Machine-learning estimates, not calculations

* B4 zinc monoxide, pair made of K at an interstitial site and a Mg-for-Zn substitution (K$_{\mathrm{i}}$–Mg$_{\mathrm{Zn}}$): estimated HSE06 hybrid DFT binding energy E$_{b}$ (> 0 is attractive) for Fermi energy at the valence band edge 0.05 eV
* ZrSiO4 [I41/amd], Ga on Zr's site next to Sc on Zr's site: ML-HSE06 hybrid DFT binding energy E$_{b}$ (> 0 is attractive) for (Ga$_{\mathrm{Zr}}$-Sc$_{\mathrm{Zr}}$)$^{1+}$ formed from Ga$_{\mathrm{Zr}}^{1+}$ + Sc$_{\mathrm{Zr}}^{0}$ 0.53 eV
* 4H-carborundum, pair made of Mn at an interstitial site and a Cl-for-C substitution (Mn$_{\mathrm{i}}$–Cl$_{\mathrm{C}}$): estimated HSE06 hybrid DFT binding energy E$_{b}$ (> 0 is attractive) for (Cl$_{\mathrm{C}}$-Mn$_{\mathrm{i}}$)$^{4+}$ formed from Cl$_{\mathrm{C}}^{3+}$ + Mn$_{\mathrm{i}}^{1+}$ -1.35 eV
* theta-aluminum(III) oxide, pair made of a N-for-O substitution and a Mn-for-Al substitution (NO–MnAl): surrogate HSE06 hybrid DFT binding energy E$_{b}$ (> 0 is attractive) for (Mn$_{\mathrm{Al}}$-N$_{\mathrm{O}}$)$^{2-}$ formed from Mn$_{\mathrm{Al}}^{1-}$ + N$_{\mathrm{O}}^{1-}$ -0.83 eV
* InGaZnO4 [P2/m], Al on Zn's site next to Si on Zn's site, an ordered alloy: estimated HSE06 hybrid DFT binding energy E$_{b}$ (> 0 is attractive) for (Al$_{\mathrm{Zn}}$-Si$_{\mathrm{Zn}}$)$^{3+}$ formed from Al$_{\mathrm{Zn}}^{1+}$ + Si$_{\mathrm{Zn}}^{2+}$ -0.64 eV
* zinc-blende GaAs [F-43m], Mg on Ga's site next to interstitial Fe: ML-predicted HSE06 hybrid DFT binding energy E$_{b}$ (> 0 is attractive) for Fermi energy at mid-gap 0.5 eV
* m-hafnium(IV) oxide, pair made of Cr at an interstitial site and a F-for-O substitution (Cr$_{\mathrm{i}}$–F$_{\mathrm{O}}$): ML-predicted HSE06 hybrid DFT binding energy E$_{b}$ (> 0 is attractive) for Fermi energy at the conduction band edge 0.85 eV
* 2H-aluminium nitride, pair made of a N vacancy and a Sr-for-Al substitution (VN–SrAl): ML-HSE06 hybrid DFT binding energy E$_{b}$ (> 0 is attractive) for Fermi energy at the conduction band edge 1.08 eV
* diamond (carbon), pair made of substitutional Pd and substitutional N (PdC–NC): surrogate HSE06 hybrid DFT binding energy E$_{b}$ (> 0 is attractive) for Fermi energy at the valence band edge 0.92 eV
* bixbyite diindium trioxide [Ia$\bar{3}$], pair made of a La-for-In substitution and an In antisite on the O site (LaIn–InO): ML-HSE06 hybrid DFT binding energy E$_{b}$ (> 0 is attractive) for (In$_{\mathrm{O}}$-La$_{\mathrm{In}}$)$^{5+}$ formed from In$_{\mathrm{O}}^{5+}$ + La$_{\mathrm{In}}^{0}$ 0.74 eV
* zinc blende SiGe, pair made of a W-for-Si substitution and a P-for-Si substitution (WSi–PSi), modeled as an ordered alloy: ML-HSE06 hybrid DFT binding energy E$_{b}$ (> 0 is attractive) for (P$_{\mathrm{Si}}$-W$_{\mathrm{Si}}$)$^{1-}$ formed from P$_{\mathrm{Si}}^{1+}$ + W$_{\mathrm{Si}}^{1-}$ + e⁻ 0.42 eV
* rhombohedral perovskite lanthanum aluminium oxide, pair made of a Sc-for-La substitution and a Ge-for-Al substitution (ScLa–GeAl): ML-predicted HSE06 hybrid DFT binding energy E$_{b}$ (> 0 is attractive) for Fermi energy at the conduction band edge 0.11 eV
* hexagonal lanthanum sesquioxide, pair made of a Zr-for-La substitution and an In-for-La substitution (ZrLa–InLa): ML-estimated HSE06 hybrid DFT binding energy E$_{b}$ (> 0 is attractive) for (In$_{\mathrm{La}}$-Zr$_{\mathrm{La}}$)$^{2-}$ formed from In$_{\mathrm{La}}^{2-}$ + Zr$_{\mathrm{La}}^{0}$ 0.37 eV
* cubic indium monophosphide [F$\bar{4}$3m], pair made of a native In interstitial and a F-for-P substitution (In$_{\mathrm{i}}$–F$_{\mathrm{P}}$): estimated HSE06 hybrid DFT binding energy E$_{b}$ (> 0 is attractive) for (F$_{\mathrm{P}}$-In$_{\mathrm{i}}$)$^{0}$ formed from F$_{\mathrm{P}}^{0}$ + In$_{\mathrm{i}}^{1+}$ + e⁻ 1.49 eV
* β-gallium sesquioxide [C2/m], pair made of C at an interstitial site and a Zn-for-Ga substitution (C$_{\mathrm{i}}$–Zn$_{\mathrm{Ga}}$): ML-predicted HSE06 hybrid DFT binding energy E$_{b}$ (> 0 is attractive) for neutral pair from neutral constituents 3.17 eV
* c-boron nitride, pair made of vanadium at an interstitial site and a Mg-for-B substitution: ML-HSE06 hybrid DFT binding energy E$_{b}$ (> 0 is attractive) for (Mg$_{\mathrm{B}}$-vanadium$_{\mathrm{i}}$)$^{0}$ formed from Mg$_{\mathrm{B}}^{1-}$ + vanadium$_{\mathrm{i}}^{1+}$ 1.62 eV
* alpha-germanium, pair made of H at an interstitial site and substitutional Zn (H$_{\mathrm{i}}$–Zn$_{\mathrm{Ge}}$): surrogate HSE06 hybrid DFT binding energy E$_{b}$ (> 0 is attractive) for (Zn$_{\mathrm{Ge}}$-H$_{\mathrm{i}}$)$^{1-}$ formed from Zn$_{\mathrm{Ge}}^{2-}$ + H$_{\mathrm{i}}^{1+}$ 1.1 eV
* alpha-quartz silicon(IV) oxide [P3$_{2}$21], pair made of a Cd-for-Si substitution and a Be-for-Si substitution (CdSi–BeSi): ML-predicted HSE06 hybrid DFT binding energy E$_{b}$ (> 0 is attractive) for (Be$_{\mathrm{Si}}$-Cd$_{\mathrm{Si}}$)$^{1+}$ formed from Be$_{\mathrm{Si}}^{0}$ + Cd$_{\mathrm{Si}}^{1+}$ 2.39 eV
* diamond cubic Si [Fd-3m], Ag on Si's site next to N on Si's site: ML-estimated HSE06 hybrid DFT binding energy E$_{b}$ (> 0 is attractive) for (Ag$_{\mathrm{Si}}$-N$_{\mathrm{Si}}$)$^{1+}$ formed from Ag$_{\mathrm{Si}}^{0}$ + N$_{\mathrm{Si}}^{1+}$ 1.61 eV
* sinoite (disilicon dinitride oxide), pair made of Mn at an interstitial site and a Ca-for-Si substitution (Mn$_{\mathrm{i}}$–Ca$_{\mathrm{Si}}$): ML-predicted HSE06 hybrid DFT binding energy E$_{b}$ (> 0 is attractive) for Fermi energy at the valence band edge 1.63 eV
* m-zirconium(IV) oxide, pair made of Li at an interstitial site and a N-for-O substitution (Li$_{\mathrm{i}}$–N$_{\mathrm{O}}$): surrogate HSE06 hybrid DFT binding energy E$_{b}$ (> 0 is attractive) for (N$_{\mathrm{O}}$-Li$_{\mathrm{i}}$)$^{0}$ formed from N$_{\mathrm{O}}^{1-}$ + Li$_{\mathrm{i}}^{1+}$ 0.37 eV
* wurtzite beryllium monoxide, pair made of Cu at an interstitial site and an O vacancy (Cu$_{\mathrm{i}}$–V$_{\mathrm{O}}$): ML-HSE06 hybrid DFT binding energy E$_{b}$ (> 0 is attractive) for Fermi energy at the valence band edge -2.17 eV
* 2H-moly disulfide [P6$_{3}$/mmc], pair made of a N-for-S substitution and a C-for-Mo substitution (NS–CMo): ML-HSE06 hybrid DFT binding energy E$_{b}$ (> 0 is attractive) for (C$_{\mathrm{Mo}}$-N$_{\mathrm{S}}$)$^{0}$ formed from C$_{\mathrm{Mo}}^{0}$ + N$_{\mathrm{S}}^{0}$ 0.31 eV
* α-quartz germanium(IV) oxide, pair made of a P-for-Ge substitution and a C-for-O substitution (PGe–CO): ML-predicted HSE06 hybrid DFT binding energy E$_{b}$ (> 0 is attractive) for (C$_{\mathrm{O}}$-P$_{\mathrm{Ge}}$)$^{1-}$ formed from C$_{\mathrm{O}}^{2-}$ + P$_{\mathrm{Ge}}^{1+}$ 2.09 eV